Crystal & Space group & Case & Theory & Remark & Ionization potential (IP) [eV] \\
\hline
monoclinic SiPo$_{2}$ & P2$_{1}$/c & (10$\bar{2}$) surface, from the bulk band edges & ML-r2SCAN & - & 4.8 \\
tetragonal TmBi$_{2}$O$_{4}$I & P4/mmm & (001) surface, from the bulk band edges & ML-r2SCAN & 4f levels left out & 6.8 \\
monoclinic CaMnSiS$_{4}$ & Cc & (010) surface, from the bulk band edges & ML-HSE06 & - & 6.7 \\
Ca2CoTeO6 & P21/c & (010) surface, from the bulk band edges & ML-HSE06 & - & 7.1 \\
orthorhombic Si$_{2}$C$_{5}$ & Pna2$_{1}$ & (021) surface, from the bulk band edges & ML-r2SCAN & - & 5.5 \\
tetragonal Mg$_{7}$Si$_{6}$Sb$_{11}$As$_{3}$ & I4$_{1}$/amd & (101) surface, from the bulk band edges & ML-r2SCAN & - & 4.8 \\
tetragonal HoBi$_{2}$O$_{4}$Br & P4/mmm & (103) surface, from the bulk band edges & ML-HSE06 & 4f levels left out & 6.4 \\
Ag8Te3Se & P1 & (01-1) surface, from the bulk band edges & ML-r2SCAN+rVV10 & - & 5.2 \\